Estimated by a model fitted to DFT

Compound	Space group	Case	Theory	Remark	Result
SiC	F-43m	N migration by the interstitial mechanism, 3C, charge -1	ML-r²SCAN	-	migration barrier 2.34 eV
zinc-blende ZnSe	F-43m, no. 216	complex of a Zr substitutional on Zn and a K substitutional on Zn	surrogate HSE	shallow levels aren't counted	transition level above valence band (+1/0) 2.23 eV
tetragonal zirconium oxide	-	interstitial Mn diffusion, q = +3	surrogate r²SCAN	-	migration barrier 2.07 eV
rutile germanium oxide	P4_2/mnm, no. 136	complex of a Zr substitutional on Ge and a K substitutional on Ge	ML-predicted HSE	-	binding energy (positive if they attract) (between neutral defects) 0.38 eV
orthorhombic HfO2 (hafnium dioxide)	Pca2_1, no. 29	complex of a Si substitutional on Hf and a B substitutional on Hf	estimated HSE	-	binding energy (positive if they attract) (B_Hf(0) + Si_Hf(0) → B_Hf–Si_Hf(0)) 0.98 eV
cubic boron monoarsenide	F-43m, no. 216	complex of a vacant B site and a Ga substitutional on As	ML-HSE	-	binding energy (positive if they attract) (Ga_As(-1) + v_B(-1) → Ga_As–v_B(-2)) 1.08 eV
anatase (titanium(IV) oxide)	-	complex of a Sn substitutional on Ti and a C substitutional on O	estimated HSE	-	binding energy (positive if they attract) (C_O(+6) + Sn_Ti(0) → C_O–Sn_Ti(+6)) 0.11 eV
α-aluminium oxide	R-3c, no. 167	complex of a P substitutional on Al and a Mg substitutional on Al	ML-predicted HSE	-	binding energy (positive if they attract) (between neutral defects) 4.45 eV
beta-gallia	C2/m, no. 12	complex of a P substitutional on O and an Al substitutional on Ga	ML-estimated HSE	-	binding energy (positive if they attract) (Al_Ga(0) + P_O(+1) → Al_Ga–P_O(+1)) -0.16 eV
w-aluminium nitride	-	complex of Co in an interstitial position and a W substitutional on Al	ML-predicted HSE	-	binding energy (positive if they attract) (W_Al(-1) + Co_i(-1) → W_Al–Co_i(-2)) 1.72 eV
ZB indium monophosphide	-	complex of an Y substitutional on In and a Mg substitutional on In	ML-estimated HSE	-	binding energy (positive if they attract) (Fermi level at mid-gap) 0 eV
diamond-cubic germanium	Fd-3m, no. 227	complex of O in an interstitial position and O on a lattice site	ML-estimated HSE	-	binding energy (positive if they attract) (O_Ge(0) + O_i(0) → O_Ge–O_i(0)) 1.2 eV